compound	functional	result
film of Cmcm BaZnOS(010) on F-43m AlAs(110)	ML-r2SCAN+rVV10 with HSE06 band edges	VBM of BaZnOS relative to AlAs -1.63 eV
R-3m Ba2NF(01-12) on I4/mmm Sr3Ti2O7(001)	ML-r2SCAN+rVV10 with HSE06 band edges	VBM of Ba2NF relative to Sr3Ti2O7 2.23 eV
film of Fm-3m SrCl2(110) on Fm-3m BaS(100)	ML-r2SCAN+rVV10 with HSE06 band edges	VBM of SrCl2 relative to BaS -2.18 eV
film of R-3m Sr2NI(10-14) on P-3m1 AgScSe2(0001)	ML-r2SCAN+rVV10 with HSE06 band edges	VBM of Sr2NI relative to AgScSe2 -0.20 eV
film of I-42d AgAlSe2(103) on P-3m1 Ge2As2Te5(0001)	ML-r2SCAN+rVV10 with HSE06 band edges	VBM of AgAlSe2 relative to Ge2As2Te5 -0.96 eV
P42/m PdS(101) on R-3m RbLaS2(0001)	ML-r2SCAN+rVV10 with HSE06 band edges	VBM of PdS relative to RbLaS2 -0.47 eV
film of I-42d AgAlS2(101) on Pbcn MgTe2O5(001)	ML-r2SCAN+rVV10 with HSE06 band edges	VBM of AgAlS2 relative to MgTe2O5 0.01 eV
film of F-43m LiAlGe(110) on I4/mmm CaO2(001)	ML-r2SCAN+rVV10 with HSE06 band edges	VBM of LiAlGe relative to CaO2 2.58 eV